an ML model of a learned potential gives non-crystalline (SiO$_2$)$_{0.519}$(Al$_2$O$_3$)$_{0.139}$(La$_2$O$_3$)$_{0.127}$(MgO)$_{0.215}$ a density of 3.49 g/cm³.
an ML model of a learned potential gives amorphous Si27Te46Se27 a density of 4.00 g/cm³.
an ML model of a learned potential predicts that non-crystalline Ge$_{25}$Si$_5$Se$_{70}$ (at.%) has a density of 3.73 g/cm³.
an ML model of a learned potential gives non-crystalline As$_7$Sb$_{18}$S$_{75}$ (at.%) a density of 3.16 g/cm³.